Estimates, from a fitted model

For each compound: ML-estimated bulk modulus [GPa]; ML-estimated melting point [K]; ML-estimated Debye temperature θ_D [K]
SrCo2O4 is 130, 1757, 418
Ti₂₃N₆ (Fm3̄m) is 160, 2073, 503
Ho₈Br₃O₁₀ is 100, 2316, 312
Ho₂Si₂O₁.₇₅S₅.₂₅ (Fd3̄m) is 73, 1412, 332
Na6Ca3Ta2O11 is 90, 1883, 463
HoTe₀.₉₄S₀.₀₆ is 68, 2094, 186
YCr₄P₁₂ is 130, 1471, 591
K₃AuCl₆ is 16, 659, 164
Ti₆SiPdC₄ is 180, 2395, 639
Mg₆H₈Ge₃C₂ is 42, 919, 486
H₅SeSO₅F₃ is 17, 337, 242
BaCr₂Se₄ is 55, 1486, 228
Eu₂BeSb₂ is 44, 1512, 218
Zn0.74Fe0.18Mg0.08Bi0.1Al1.9O4 is 200, 1892, 691
Sc₂ZnF₈ is 77, 1265, 439
Hg0.13Zn0.87Te is 49, 1342, 206
CsEuAuBr₆ is 14, 712, 105
ScV0.48P0.52O4 is 170, 1758, 569
Sr₁₂P₇Ni₂ (P6̄) is 43, 1544, 265
Y0.98La0.02Sb is 61, 2485, 272
Sr₃HfS₃Bi₂O₁₇ is 73, 1447, 329
Co7C3 is 240, 1326, 476
In₀.₅₃₉Nb₂.₈₂V₀.₁₈Te₄ is 74, 1597, 210
Li2Ce(PO4)2 (P21/c) is 66, 1231, 456